Estimates from a network trained on simulations for possibly hypothetical materials:

When TlBi(BO3)2 (R-3) is calculated with ML-DFT-r2SCAN, the shear modulus is 46.0 GPa.